ML estimates for real and hypothetical materials (not simulated directly)

## non-crystalline Si0.65Al0.32La0.03O1.825
ML-HSE06 hybrid DFT results
remark: a learned potential made the glass
estimated electronic band gap taking tail states into account: 5.77 eV

## amorphous Si66Y18Al16 oxide
ML-HSE06 hybrid DFT results
remark: a learned potential made the glass
estimated electronic band gap taking tail states into account: 5.87 eV